Machine-learning estimates, not calculations

I4/mmm Mn3Ga(001) on Pm-3m Cu3Au(111) was studied in surrogate r²SCAN+rVV10, where its work of interfacial separation equals 3.01 J/m².
the V$_{3}$Sb(110)/ZrTe$_{3}$(10$\bar{1}$) interface was studied in surrogate r²SCAN+rVV10, where its work of interfacial separation equals 3.55 J/m².